C12H16S2O4Se (C2, No. 5) by ML-r2SCAN+rVV10 => electron effective mass 5.0 m0
MgHfSe3 (R-3, No. 148) by ML-r2SCAN+rVV10 => electron effective mass 0.91 m0
BaZnFe2Cl8 (C2, No. 5) by ML-r2SCAN+U => electron effective mass 15.3 m0
AgCuHgGeS4 (I-4, No. 82) by ML-HSE06 + spin-orbit coupling => electron effective mass 0.120 m0
Fr2Pb2Ti2O7 (P-3m1) by ML-DFT-r2SCAN => electron effective mass 0.87 m0
CoMoAsO6 (P42nm, No. 102) by ML-r2SCAN+U => electron effective mass 2.59 m0
SrIn6As6Pt2O21 (R32) by ML-r2SCAN+rVV10 => electron effective mass 0.96 m0
Al2SnF8 (C2/c, No. 15) by ML-r2SCAN+rVV10 => electron effective mass 1.31 m0
VAgWO6 (P1) by ML-DFT-r2SCAN => electron effective mass 3.5 m0
BaCaCdAsP (Cmc21, No. 36) by ML-r2SCAN+rVV10 => electron effective mass 0.33 m0
RbBi(TeO4)2 (P-3) by ML-DFT-r2SCAN => electron effective mass 0.66 m0
K2LiAlAs2 (Ibam, No. 72) by ML-r2SCAN+rVV10 => electron effective mass 0.43 m0
Fr2PbF6 (P-3m1) by ML-DFT-r2SCAN => electron effective mass 0.94 m0
Sr3Nb2Co3TeO14 (I41/acd, No. 142) by ML-r2SCAN+U => electron effective mass 1.95 m0
Mg2P2O7 (P-1, No. 2) by ML-DFT-r2SCAN => electron effective mass 0.49 m0
In2SiS5 (P63/mmc) by ML-r2SCAN+rVV10 => electron effective mass 0.31 m0
C18H14BrF3O2Se (P-1) by ML-r2SCAN+rVV10 => electron effective mass 6.9 m0
Ca23HgSb8(BO3)8 (P3) by ML-r2SCAN, without spin-orbit coupling, over all directions => electron effective mass 0.44 m0
Sc2NbVO8 (P2, No. 3) by ML-r2SCAN+U => electron effective mass 5.1 m0
RbH2ICl8 (P-1, No. 2) by ML-r2SCAN+rVV10 => electron effective mass 2.73 m0
AcAlF6 (P4/n, No. 85) by ML-DFT-r2SCAN => electron effective mass 0.53 m0
HgIn4P4S (Cm, No. 8) by ML-r2SCAN+rVV10 => electron effective mass 0.081 m0
Na2FeSbO6 (P21/c, No. 14) by ML-r2SCAN+U => electron effective mass 0.91 m0
ZnMoO4 (Cmcm) by ML-DFT-r2SCAN => electron effective mass 3.0 m0